Compound	Symmetry	Functional	Unscreened plasma energy (minimum over polarisation directions) [eV]
Ni5In3	R-3m	ML-r²SCAN	4.0
Cu16Ba2As7	P4/mbm	ML-r²SCAN	1.7
WZr2Te6	C2/m	ML-r2SCAN+rVV10	0.9
In2Zn2Cl	P4/mbm	ML-r²SCAN	4.0
BeAl2Re3Ni12B4	P21/m	ML-r²SCAN	1.9
InPd5P	R3m	ML-r²SCAN	3.1
Ga10CuSr2	I4/mmm	ML-r²SCAN	2.6
In3F	P2_1/m	ML-r²SCAN	3.3
Au2GaMg5	Pbam	ML-r²SCAN	4.9
RuNiV6	P4/ncc	ML-r²SCAN	3.3
Ag3Zn7	C2/m	ML-r²SCAN	8.3
InAg3Sr2	R-3m	ML-r²SCAN	4.0
PdNiLa2Si4	Amm2	ML-r²SCAN	3.1
Ni2MgGe	P6_3/mmc	ML-r²SCAN	4.5
ScIn2Pd5	I4/mmm	ML-r²SCAN	3.7
Y8AsGa4Se3	R-3m	ML-r²SCAN	2.2